Surrogate-model predictions

barium(110)/tungsten dioxide (111); ML-estimated r²SCAN+rVV10 (remark: this method has passed no lab check, and failed one on pairs that react); work of separation 1.6 J/m²
Ba(110) on Li2SiO3(100) (lithium metasilicate structure); ML-estimated r²SCAN+rVV10 (remark: this method failed a lab check: a work of adhesion's change between two substrates); work of separation 0.36 J/m²
iron platinum (001) on SrNbO3(010); ML-estimated r²SCAN+rVV10; work of separation 3.1 J/m²
P63/mmc BN(0001) on I4/mmm Sr4As2O(101); ML-estimated r²SCAN+rVV10; work of separation 0.4 J/m²